Machine-learning estimates, not calculations

## magnesium oxide (MgO), nearest-neighbor Sc$_\text{Mg}$–Sn$_\text{Mg}$ pair
estimated HSE06 results
remark: shallow levels aren't counted
trap level E$_t$ − E$_v$ (+1/+3): 4.02 eV

## 4H-silicon carbide (space group P6$_3$mc, #186), nearest-neighbor Bi$_\text{C}$–Na$_\text{Si}$ pair
estimated HSE06 results
remark: shallow levels aren't counted
trap level E$_t$ − E$_v$ (+1/+2): 0.25 eV

## baddeleyite-type hafnium oxide, nearest-neighbor As$_\text{Hf}$–Nb$_\text{Hf}$ pair
surrogate HSE06 results
remark: shallow levels aren't counted
trap level E$_t$ − E$_v$ (-3/-2): 4.92 eV

## wurtzite AlN (space group P63mc), Si on N's site next to Zr on Al's site
ML-estimated HSE06 results
remark: shallow levels aren't counted
trap level E$_t$ − E$_v$ (+2/+3): 0.82 eV